Surrogate-model predictions

| crystal | functional | work of separation [J/m^2] |
|---|---|---|
| rutile-type IrO$_2$ (100)/cubic YB$_{12}$ (110) stack | ML-r2SCAN+rVV10 | 4.37 |
| monoclinic Ir$_4$Si$_5$ (001)/orthorhombic CuSe$_2$ (010) stack | ML-r2SCAN+rVV10 | 1.49 |